Learned estimates of DFT results for real and hypothetical materials (not first-principles results).

ML-r²SCAN predicts that tetragonal SrGa2GeN4 [P4mm, no. 99] has a birefringence of 0.080.

ML-r²SCAN and r²SCAN+rVV10 predicts that trigonal CsAgB2H10C12I2 [P3, no. 143] has a birefringence of 0.119.

ML-HSE06, of the electrons alone, at long wavelengths predicts that orthorhombic TeSn7O16 [Immm, no. 71] has a birefringence of 0.121.

ML-r²SCAN and r²SCAN+rVV10 predicts that orthorhombic Al2(B3O7)(OH) [Pnma, no. 62] has a birefringence of 0.073.

ML-r²SCAN gives monoclinic copper phosphide (Cu3P11) [Cm, no. 8] a birefringence of 0.052.

ML-HSE predicts that TiSn6F16 [C2/c] has a birefringence of 0.042.

ML-HSE gives Bi2CoSnO6 [R3] a birefringence of 0.081.

ML-HSE gives monoclinic NaVP2S7 [C2, no. 5] a birefringence of 0.397.

ML-r²SCAN and r²SCAN+rVV10 gives orthorhombic lead bismuth sulfide (Pb5Bi2S8) [Cmcm, no. 63] a birefringence of 0.137.

ML-HSE predicts that orthorhombic gold gallium fluoride (Au3GaF6) [Pnnm, no. 58] has a birefringence of 0.486.

ML-HSE gives Cs3BP2 [C2/c] a birefringence of 0.378.

ML-HSE predicts that monoclinic neodymium bromide (NdBr3) [C2/m, no. 12] has a birefringence of 0.135.

ML-r²SCAN predicts that monoclinic Tl2SbAuSe2S [P21/c, no. 14] has a birefringence of 0.302.

ML-HSE gives monoclinic CsSm(CO3)2 [C2/c, no. 15] a birefringence of 0.111.

ML-HSE gives BaBrF [P4/nmm] a birefringence of 0.020.

ML-PBEsol+U predicts that triclinic copper aluminum oxide (CuAl2O4) [P-1, no. 2] has a birefringence of 0.162.